crystal & symmetry & functional & remark & predicted band gap [eV] \\
\hline
CaMg₂P₂ & #164 & an ML model of an optimally tuned hybrid with spin-orbit coupling & - & 2.40 \\
AlIn₂O₆V₃ & #12 & ML-HSE & - & 0.00 \\
Ce₂O₂Po & #139 & ML-HSE & - & 1.66 \\
IrCaCl5 & P21/c & ML-HSEsol & - & 3.28 \\
GaNaO₈W₂ & #13 & ML-HSEsol & - & 4.74 \\
Na4Li2SnO5 & I4mm & ML-HSE & - & 3.76 \\
MgSe & F-43m & ML-evGW0 & - & 4.81 \\
H₁₇C₁₇S₂ClO₉ & #2 & ML-HSE & - & 3.79 \\
Li₂N₄Ti₃ & #166 & ML-HSE & - & 0.00 \\
BeCu₂O₃ & #36 & ML-HSE & - & 2.87 \\
FeGaGe₃Ni₃ & #25 & ML-HSE & - & 0.00 \\
O₂₈Sr₃Tm₂V₈YZr₆ & #139 & ML-HSE & 4f levels left out & 1.53 \\
CuH11C11N2O7 & P-1 & ML-HSE & - & 3.53 \\
Br₄I₂TcTl₂ & #12 & ML-HSE & - & 1.98 \\
ordered Sr₂Si₀.₇₅Sn₀.₂₅O₄ & #62 & ML-PBE0 & - & 6.14 \\
IrPtRhTa & #129 & ML-HSE & - & 0.00 \\
AsFO₄S & #2 & ML-HSE & - & 5.92 \\
B4Ti5TcO18 & P-3 & ML-HSE & - & 2.72 \\
dicesium neptunyl tetrachloride & #12 & ML-HSE & - & 3.48 \\
AsLa₂Ni & #63 & ML-HSE & - & 0.00 \\
SrYZnSe4 & P21/m & ML-HSE & - & 0.00 \\
La6Sb5Se & C2/m & ML-HSE & - & 0.00 \\
CaO₈SiV₂ & #147 & ML-HSE & - & 4.66 \\
silver hexafluorophosphate & #2 & ML-HSE & - & 5.49 \\